Estimated by a model fitted to DFT

At the surrogate HSE06 level, a single Ag atom replacing In next to substitutional Mo on the In site in bixbyite In2O3 in Ia-3 shows a binding energy for E_F pinned at the conduction band's bottom of 1.48 eV.

At the ML-predicted HSE06 level, Sc substituting for Hf paired with substitutional Br on the O site at nearest-neighbour distance in monoclinic HfO2 in P21/c shows an energy lowering upon pairing, Br_O(+1) + Sc_Hf(-1) → Br_O–Sc_Hf(0) of 0.72 eV.

At the ML-predicted HSE06 level, the first-neighbour pair formed by Fe at an interstitial site and a single As atom replacing O in α-quartz SiO2 shows a reaction energy gain for As_O(-1) + Fe_i(+1) → As_O–Fe_i(0) of 2.16 eV.

At the ML-HSE06 level, one Hf atom in place of a host Ge atom paired with S on the O sublattice at nearest-neighbour distance in rutile GeO2 in P42/mnm shows a pair binding energy at total charge +4 of 0.4 eV.

At the ML-HSE06 level, the Ni_i defect directly beside Se at a site normally held by P in cubic GaP shows a binding energy for all-neutral constituents of 0.04 eV.

According to ML-predicted HSE06, the 1NN complex of the Fe-on-B substitution with a single Ni interstitial in cubic BN has a neutral binding energy of 1.58 eV.

According to estimated HSE06, the C_Ge-H_Ge pair in diamond-cubic Ge in Fd-3m has a binding energy associated with C_Ge(0) + H_Ge(-3) → C_Ge–H_Ge(-3) of -0.35 eV.

At the ML-estimated HSE06 level, substitutional Ba on the Ga sublattice next to In at a Ga site in α-GaN shows a binding energy (positive if they attract) (Fermi level at the valence band's top) of 0.05 eV.